Estimated by a model fitted to DFT

formula & space group & system & functional & result \\
\hline
Si & - & complex of interstitial C and interstitial vanadium & estimated HSE06 & pair binding energy (E$_F$ = E$_v$ + E$_g$/2, isolated defects minus complex) 2.08 eV \\
monoclinic HfO2 & - & Sn on Hf's site next to Te on O's site & surrogate HSE06 & pair binding energy at total charge 0 0.78 eV \\
β-Ga2O3 & - & nearest-neighbour pair of the V_O defect and an extra Ga atom between lattice sites & ML-predicted HSE06 & charge-conserving binding energy for v_O(0) + Ga_i(+3) → v_O–Ga_i(+3) 1.1 eV \\
zinc-blende GaAs & F-43m & Re substituting for Ga immediately neighbouring a single Te atom replacing As & ML-estimated HSE06 & binding energy (positive if they attract) (between neutral defects) 0.73 eV \\
m-ZrO2 & - & Si substituting for Zr next to a W_Zr substitution & surrogate HSE06 & pair binding energy (Si_Zr(-1) + W_Zr(-1) → Si_Zr–W_Zr(-2)) 0.1 eV \\
wurtzite GaN & P63mc & nearest-neighbor pair of a Te_N substitution and a Li atom occupying a Ga site & ML-estimated HSE06 & fixed-charge binding energy (q = +3) 4.17 eV \\
alpha-Al2O3 & R-3c & Sn atom occupying an Al site beside Li on the Al site & surrogate HSE06 & binding energy (positive if they attract) (Li_Al(-1) + Sn_Al(+1) → Li_Al–Sn_Al(0)) 0.8 eV \\
4H-SiC & - & Al occupying one Si site paired with the Cu_i defect at nearest-neighbour distance & ML-predicted HSE06 & binding energy (positive if they attract) (Al_Si(-1) + Cu_i(+1) → Al_Si–Cu_i(0)) 0.85 eV \\
diamond (C) & - & Al_C-Pd_C pair & ML-predicted HSE06 & complex binding energy with E_F at mid-gap 1.26 eV \\